Learned estimates of DFT results for known or invented materials (not simulated directly):

We ran ML-r2SCANh on LuO(NO₃) (space group Pcca) (remark: without LO-TO splitting) and found that its top optical phonon is 1640 cm-1.

We ran ML-r2SCAN+U+rVV10 on InRuBiF6 (space group P3) (remark: without LO-TO splitting) and found that its top optical phonon is 476 cm-1.

We ran ML-r2SCAN+rVV10 on Ag₃CrSe₄ (space group P4̄3m) (remark: without LO-TO splitting) and found that its top optical phonon is 290 cm-1.

We ran ML-r2SCAN on ZnDyGaF₆ (space group P312) (remark: without LO-TO splitting) and found that its top optical phonon is 448 cm-1.

We ran ML-r2SCAN+rVV10 on ordered AgGaTe₁.₅Se₀.₅ (space group C2) (remark: without LO-TO splitting) and found that its top optical phonon is 230 cm-1.

We ran ML-r2SCAN+rVV10 on Cs₄MgBr₆ (space group R3̄c) (remark: without LO-TO splitting) and found that its top optical phonon is 220 cm-1.

We ran ML-HSE06+D3 on Er₃Ga₅O₁₂ garnet (remark: without LO-TO splitting) and found that its top optical phonon is 775 cm-1.

When Sr₃FeRhO₆ (space group R3̄c) is calculated with ML-r2SCAN (remark: without LO-TO splitting), the top optical phonon is 608 cm-1.

We ran ML-r2SCAN on Ca6Ga5Sn3Ge2 (space group P-421m) (remark: without LO-TO splitting) and found that its top optical phonon is 251 cm-1.

When ZnCl₂·3H₂O (space group P1̄) is calculated with ML-r2SCAN+rVV10 (remark: without LO-TO splitting), the top optical phonon is 3775 cm-1.

When MgHfO₂(OH)₂ (space group P2₁/c) is calculated with ML-r2SCAN (remark: without LO-TO splitting), the top optical phonon is 3496 cm-1.

We ran ML-r2SCAN on BaTiNiSO₆ (space group Pbcn) (remark: without LO-TO splitting) and found that its top optical phonon is 1030 cm-1.

We ran ML-r2SCAN+U on Cd3Mn2FeO9 (space group P-3m1) (remark: without LO-TO splitting) and found that its top optical phonon is 702 cm-1.

We ran ML-r2SCAN+rVV10 on Rb₂PtS₂ (space group Immm) (remark: without LO-TO splitting) and found that its top optical phonon is 332 cm-1.

When Mn₃GeS₂F₆ (space group C2) is calculated with ML-r2SCAN+U (remark: without LO-TO splitting), the top optical phonon is 574 cm-1.

When RaZn₄O₄ (space group Cmme) is calculated with ML-r2SCAN (remark: without LO-TO splitting), the top optical phonon is 612 cm-1.

We ran ML-r2SCAN+rVV10 on Mg₆In₁₀SeS₂₀ (space group P1) (remark: without LO-TO splitting) and found that its top optical phonon is 380 cm-1.

We ran ML-r2SCAN on Na₃PtIn₃O₈ (space group P4mm) (remark: without LO-TO splitting) and found that its top optical phonon is 626 cm-1.

When RbYHgO₃ (space group P2₁/m) is calculated with ML-r2SCAN (remark: without LO-TO splitting), the top optical phonon is 632 cm-1.

We ran ML-r2SCAN+U on La₇SmSiW₃O₂₃ (space group C2/c) (remark: without LO-TO splitting) and found that its top optical phonon is 943 cm-1.

When KLiSi2O5 (space group P1) is calculated with ML-r2SCAN (remark: without LO-TO splitting), the top optical phonon is 1122 cm-1.

We ran ML-r2SCAN+rVV10 on YbCr₃Cu₄P₈O₂₄ (space group P2₁/c) (remark: without LO-TO splitting) and found that its top optical phonon is 1245 cm-1.

When ZrO(NO3)2 (space group P-1) is calculated with ML-r2SCAN0 (remark: without LO-TO splitting), the top optical phonon is 1714 cm-1.

We ran ML-r2SCAN+rVV10 on ScP₂O₆ (space group R3) (remark: without LO-TO splitting) and found that its top optical phonon is 1214 cm-1.

We ran ML-PBEsol+U on Tl4BAs3O14 (space group C2/c) (remark: without LO-TO splitting) and found that its top optical phonon is 1008 cm-1.

We ran ML-r2SCANh on ordered Cd₀.₅Hg₀.₅Te (space group R3m) (remark: without LO-TO splitting) and found that its top optical phonon is 146 cm-1.

We ran ML-r2SCAN on PuPt₃B₂ (space group P6/mmm) (remark: without LO-TO splitting) and found that its top optical phonon is 650 cm-1.

When ordered Hf₂.₅Zr₂.₅N₄ (space group P4₁2₁2) is calculated with ML-r2SCAN (remark: without LO-TO splitting), the top optical phonon is 604 cm-1.

We ran ML-r2SCAN on Sc₂RhSb (space group Fm3̄m) (remark: without LO-TO splitting) and found that its top optical phonon is 209 cm-1.

We ran ML-HSE06 on RbGaSiO₄ (space group P31c) (remark: without LO-TO splitting) and found that its top optical phonon is 1088 cm-1.

We ran ML-r2SCAN on NaCaPbInSe4 (space group Imma) (remark: without LO-TO splitting) and found that its top optical phonon is 215 cm-1.

When Cd4GeS6 (space group Cc) is calculated with ML-r2SCAN+rVV10 (remark: without LO-TO splitting), the top optical phonon is 401 cm-1.